Properties predicted by machine learning for materials that may not exist (not simulated directly).

Formula & Symmetry & Functional & Plasma energy ħω_p [eV] \\
\hline
ScHfCo$_6$B$_4$ & Pmmm, #47 & ML-r²SCAN & 3.1 \\
NpAsTe & P2$_1$/m, #11 & ML-r2SCAN+rVV10 & 1.8 \\